Surrogate-model predictions

Task: estimate the estimated r²SCAN+rVV10 result for Im3̄m Nb(110) on a C2/m Pt₃Si(101̄) substrate.
Answer: W_sep 4.26 J/m²

Task: estimate the estimated r²SCAN+rVV10 result for P6₃/mmc Mg(101̄0) on a Pbam Ru₅Si₃(010) substrate.
Answer: W_sep 2.82 J/m²

Task: estimate the estimated r²SCAN+rVV10 result for P2₁/m TaS₃(102̄) on a P6₃/mmc Ti(101̄1) substrate.
Answer: W_sep 3.47 J/m²

Task: estimate the estimated r²SCAN+rVV10 result for I4/mmm TaNi2(001) on I-42d AgInS2(101) (remark: this method failed a lab check: work of separation).
Answer: W_sep 2.32 J/m²

Q: What does estimated r²SCAN+rVV10 give for P3̄m1 Li₂CeN₂(0001) on a Fm3̄m LiCl(100) substrate?
A: The W_sep is 0.32 J/m².

Task: estimate the estimated r²SCAN+rVV10 result for P4/nmm NaMgAs(001) on a R3̄m Sb₂Te₃(0001) substrate.
Answer: W_sep 0.33 J/m²

Q: What does estimated r²SCAN+rVV10 give for Pm3̄m ThTe(111) on a Fd3̄m MgAl₂O₄(111) substrate (remark: this method failed a lab check: work of separation)?
A: The W_sep is 3.32 J/m².

Task: estimate the estimated r²SCAN+rVV10 result for Fm-3m HfC(100) on I-43d Y2C3(110).
Answer: W_sep 2.13 J/m²